Estimates, from a fitted model

For each compound: ML-estimated total thermal conductivity [W/(cm K)]; ML-estimated Vickers hardness [HV]; ML-estimated melting temperature [kelvin]; ML-estimated modulus of compression [gigapascals]; ML-estimated volume per atom [Å³]
TiCo0.06C0.94: 0.303, 2842, 2923, 241, 10.47
Ir$_2$Hg$_2$Sn$_3$Mg$_2$S$_{13}$: 0.0126, 310, 1245, 74, 21.0
Ni$_{12}$Co$_4$Ce [Im$\bar{3}$]: 0.321, 380, 1499, 180, 11.91
Er$_2$K$_3$I$_9$: 0.0053, 61, 896, 12.5, 42.4
BiP$_2$AuF$_{12}$: 0.0084, 203, 474, 17.4, 15.94
SnGaSe$_3$: 0.0120, 195, 953, 33.4, 26.4
BiCuSI$_2$: 0.0057, 96, 796, 29.6, 29.1
AgTl$_3$S$_2$: 0.00455, 38.7, 765, 24.0, 25.8